Predictions of a model fitted to DFT (not first-principles results):

We ran ML-DD-r²SCANH with spin-orbit coupling on Ca3 Mn1 S16 Zn12 [I-43m] and found that its predicted band gap is 3.78 eV.
When BeBi2Zn28 [P1] is calculated with ML-HSE, the predicted band gap is 0.00 eV.
We ran ML-HSE on Br8 Co1 Li3 Tl3 [P-31m] and found that its predicted band gap is 2.93 eV.
We ran ML-HSE on Cu1 Ga1 O3 Rh1 [R3m] and found that its predicted band gap is 1.57 eV.
When Fe1 Ge2 Hf2 Pd1 [I-42d] is calculated with ML-HSE, the predicted band gap is 1.19 eV.
We ran ML-HSE on strontium pyroantimonate (Sr2Sb2O7) [P-1] and found that its predicted band gap is 3.60 eV.
We ran ML-HSE on tantalum pentoxide (Ta2O5) [P2_12_12] and found that its predicted band gap is 4.44 eV.
When Cu1 I4 Na5 [I4/mmm] is calculated with ML-HSE, the predicted band gap is 2.16 eV.
When Cs1 O5 Pa1 Sr2 [Immm] is calculated with ML-HSE, the predicted band gap is 4.94 eV.
When Ac3Te [Cmcm] is calculated with ML-HSE, the predicted band gap is 0.00 eV.
When Na1 O5 P1 Ti1 [P2_1/c] is calculated with ML-HSE, the predicted band gap is 4.84 eV.
When Na4 O5 Te1 [I4/m] is calculated with ML-HSE, the predicted band gap is 3.82 eV.
We ran ML-HSE on Ba5Ag10Se6S4 [P1] and found that its predicted band gap is 1.65 eV.
We ran ML-HSE on LaCo3B [Imma] and found that its predicted band gap is 0.00 eV.
When Zn5Te4Se [Imm2] is calculated with ML-DD-r²SCANH with spin-orbit coupling, the predicted band gap is 2.14 eV.
We ran ML-HSE on LaBiTeO6 [P21] and found that its predicted band gap is 3.89 eV.